Formula, Symmetry, Case, Method, Remark, Result
monolayer Bi2Te3 on Ag(100), -, -, ML-r²SCAN+rVV10 with HSE06 band edges, this method failed a lab check, E_c − E_F at the interface -0.8 eV
cubic MgLi2Cl4, "Fd-3m, no. 227", (100) surface plane, ML-DFT-r2SCAN, -, valence band maximum below the vacuum level 7.9 eV
Fd-3m lanthanum hafnate (110)/P63mc zinc oxide (11-20) interface, -, -, ML-r²SCAN+rVV10 with HSE06 band edges, -, barrier height for holes going from La2Hf2O7 to ZnO -0.2 eV
interface between Mo3Os and SiGe (110), -, -, ML-DFT-r2SCAN, -, interface energy E_int 0.9 J m⁻²
1L germanium monosulfide on a zirconium silicon telluride electrode, -, -, ML-r²SCAN+rVV10, -, unrelaxed W_sep 0.3 J m⁻²
rhombohedral MnCoF6, "R-3, no. 148", -, ML-DFT-HSE06, -, electronic part of the relative permittivity (ε_el) 2.9
monoclinic AlZn6Y2, "C2/m, no. 12", (401) surface plane, ML-RPBE, -, "OH adsorption energy using the revised PBE functional of Hammer, Hansen and Nørskov -1.4 eV"
hexagonal Ti2Hf3Ge3, "P63/mcm, no. 193", -, ML-r²SCAN+rVV10, -, bulk modulus K 148 GPa
orthorhombic PtBi2Co2Hf, "Pnma, no. 62", -, ML-DFT-r2SCAN, -, estimated band gap 0.0 eV
tetragonal CsBr4Cl, "I41/amd, no. 141", -, ML-r²SCAN+rVV10, -, hole effective mass m_p* 2.1 mₑ
orthorhombic AlMgBa3, "Pmc21, no. 26", (130) surface plane, ML-r²SCAN+rVV10, -, E_surf 0.5 J m⁻²
orthorhombic CoPd3La4, "Pmm2, no. 25", -, ML-DFT-r2SCAN, -, shear modulus G 16 GPa
Fm-3m Pt(110) on I-43d Y2C3(110), -, -, ML-r²SCAN+rVV10, this method failed a lab check, W_sep 4.5 J m⁻²
PbTiO3/KNb0.5Sb0.5O3 on AgSbO3(001), -, -, an ML model of a dielectric-dependent hybrid+SOC, this method failed a lab check, barrier height for electrons going from PbTiO3 to KNb0.5Sb0.5O3 0.9 eV
orthorhombic AlAgTeSe, "I212121, no. 24", -, ML-DFT-HSE06, -, electronic part of the relative permittivity (ε_el) 6.5
MgLaGaO4, P212121, -, ML-DFT-HSE06, -, electronic part of the relative permittivity (ε_el) 3.6
monoclinic Cr2CaK3O8H, "C2/m, no. 12", -, ML-r²SCAN+U, -, estimated band gap 2.0 eV
1L tungsten diselenide on a tantalum diselenide electrode, -, -, ML-r²SCAN+rVV10, -, unrelaxed W_sep 0.3 J m⁻²
cubic ScBO3, "F-43m, no. 216", -, ML-DFT-HSE06, -, E_f -3.0 eV per atom
"crystalline Ru3Tc electrode on amorphous hafnium oxide, interfacial oxygen 7 nm⁻²", -, -, ML-DFT-r2SCAN, a learned potential made the glass, rigid work of separation 1.9 J m⁻²
a-In-Ga-P-Ca-O (cation ratio In:Ga:P:Ca = 73:14:10:3), -, -, ML-DFT-r2SCAN, a learned potential made the glass, static k value 14
C2/c Y2SiO5(10-1) on Pnma GeS(100), -, -, ML-r²SCAN+rVV10, this method failed a lab check, W_sep 0.5 J m⁻²
"barium titanate–YSc0.25In0.75O3 heterointerface, pseudomorphic on LSAT(001)", -, -, an ML model of a dielectric-dependent hybrid+SOC, this method failed a lab check, barrier height for electrons going from BaTiO3 to YSc0.25In0.75O3 2.2 eV
monoclinic CaP3, "C2/m, no. 12", Se_{P} defect, ML-r²SCAN+rVV10 with HSE06 band edges, further charges may be stable, E(0/+1) - E_VBM 0.6 eV